Calculated results with some random noise added

approximate DFT-HSE06 run on monoclinic HfO2 (P21/c), Al on Hf's site next to Lu on Hf's site (remark: the host may rearrange around Al_Hf–Lu_Hf(+1); a lower state of Al_Hf–Lu_Hf(+1) may be missing; the host may rearrange around Al_Hf–Lu_Hf(0)) finished: (+/0) defect level above the top of the valence band = 0.97 eV